orthorhombic AlPdSc (space group Cmcm); ML-DFT-PBEsol; room-temperature resistivity: 28 micro-ohm cm
orthorhombic Lu6Ca2O11 (space group Pnnm), migration of the calcium vacancy, ion charge: 2, path: the easiest; ML-HSE06 on a learned potential's paths; E_mig: 1.2 eV
cubic USb3 (space group Pm-3m); ML-DFT-PBEsol; bulk elastic modulus: 83 GPa
monoclinic Fe3ZnV5P3O25 (space group P21/m), for T = 300 K; ML-r2SCAN+U; κ_L (isotopically pure): 2.9 W/(m·K)
non-crystalline Te–La–O (27 at.% Te, 7.6 at.% La and 65.4 at.% O); ML-r2SCAN with HSE06's shift (remark: a learned potential made the glass; this method failed a lab check); predicted Tauc gap: 3.7 eV
rhombohedral Ir3CoAl4MgY6 (space group R-3m); ML-DFT (r2SCAN); predicted band gap: 0.0 eV
LiGa(111) (Fd-3m) on a Ba3Nb2O8(01-12) (R-3m) substrate; ML-r2SCAN+rVV10 (remark: this method failed a lab check); separation work: 0.9 J/m2
tetragonal LiSc10Be12Ge13W3(1 1 1) surface (space group P-4); ML-DFT (r2SCAN); electron work function: 4.1 eV
monoclinic Fr2GeB4O9 (space group C2); ML-DFT (r2SCAN); predicted band gap: 4.8 eV
cubic HfK2I6(3 3 1) surface (space group Fm-3m), from the bulk band edges; ML-hybrid DFT (HSE06); valence band maximum below the vacuum level: 6.4 eV
amorphous Al44La29Ba27 oxide; ML-r2SCAN+rVV10 (remark: a learned potential made the glass); formation energy E_f: -3.4 eV atom⁻¹
C12H12NaO12Tb (space group C2221); ML-r2SCAN+rVV10; effective mass of holes: 3.2 m_0